These calculated values have been blurred a little, so none is exact

Formula	Case	Functional	Remark	Barrier to migration along, but not necessarily only along, [1 0 0] [eV]
zinc-blende boron arsenide	In(i) diffusion, q=+1	approximate DFT (r2SCAN)	In r2SCAN another form that isn't compact lies up to 0.4 eV below the one that the barrier counts from	2.32